Estimates, from a fitted model

For each compound: ML-estimated band gap [electron-volts]; ML-estimated ΔH_f [eV/atom]; ML-estimated optical dielectric constant
Sr0.09Ca0.91RuO3 = 0.48, -2.09, 8.2
Ca0.05Ba1.95GeSe2Te2 = 1.42, -1.39, 6.4
Li2Te2O7 = 3.85, -1.52, 3.63
Tl2H4O5 = 2.93, -0.83, 4.15
AlSnNO4 = 3.43, -1.91, 3.26
Cr0.1TePb0.9 = 0.27, -0.34, 26.9
Nb6PSb3O25 = 3.57, -2.42, 4.24
Ba2Ti0.5Sn0.5O4 (I4/mmm, #139) = 3.52, -3.02, 4.19
GeH6CN3Cl3 = 4.54, -0.44, 2.67
BaMg0.56Zn0.44SO = 3.94, -2.35, 4.37
AgBa2Ge3 = 0.33, -0.60, 15.0
RbSb0.3Bi0.7Te2 = 0.37, -0.59, 12.0
SmDy2MgB5O13 = 6.43, -3.24, 3.17
Rb0.06K0.94HoC2O6 = 5.98, -2.40, 2.71
LiGa0.72In0.28Te2 = 1.84, -0.70, 6.5
Te2SrWO6 = 3.02, -1.90, 4.68
KNi2BCl2O3 = 3.67, -1.79, 2.83
PdSO = 1.34, -0.54, 8.5
Zn2GaCuTe4 = 1.50, -0.47, 8.3
Tl2Hg3Si2S8 = 2.54, -0.52, 6.3
TlAgS2 = 1.31, -0.19, 7.9
In2Sb(PO4)3 = 4.09, -2.22, 3.05
Sm3NiScS7 = 1.20, -1.97, 7.3
Ca2CuSi2O7 = 3.48, -2.94, 2.87
Bi0.99Nd0.01P3O9 = 4.80, -2.21, 3.10
Cd2In0.06Ga0.94AgS4 = 2.21, -0.69, 5.3
K4(NbSe5)3 = 1.57, -0.84, 6.3
YAgOS = 2.63, -2.19, 5.9
Ba2O6TeZn = 3.66, -2.36, 3.90
BaEuO2 = 1.70, -3.06, 5.5
Ba0.3Sr0.7O = 4.87, -2.99, 3.59
AsGa0.24In0.76 = 0.55, -0.31, 12.0